formula	space group	functional	electron band mass [m₀]
Zn$_{2}$CrY$_{6}$S$_{14}$	P1, No. 1	ML-DFT-r2SCAN	6
C7H7N5O2S	P-1	ML-r2SCAN+rVV10	6
GeSe	Imma	ML-r2SCAN+rVV10	0.22
V$_{3}$SeCl$_{7}$	P1, No. 1	ML-r2SCAN+rVV10	11
ScLa$_{3}$Te$_{6}$	Pnnm, No. 58	ML-r2SCAN+rVV10	0.5
SnCl$_{2}$·2H$_{2}$O	P2$_{1}$/c, No. 14	ML-r2SCAN+rVV10	1.2
Al$_{2}$CaSiS$_{6}$	Cmce, No. 64	ML-r2SCAN+rVV10, without spin-orbit coupling	0.9
VCu2P3O12	R-3	ML-DFT-r2SCAN	10
WAlBaNaO$_{6}$	P1, No. 1	ML-r2SCAN+rVV10	1.9
Gd$_{3}$H$_{3}$BrN$_{3}$Cl$_{2}$	C2/c, No. 15	ML-r2SCAN+rVV10	7
NpSr$_{3}$Na$_{2}$P$_{3}$N$_{10}$	R3m, No. 160	ML-DFT-r2SCAN	9
Hf$_{2}$NaK$_{3}$Si$_{3}$GeO$_{14}$	P2$_{1}$/m, No. 11	ML-DFT-r2SCAN	0.5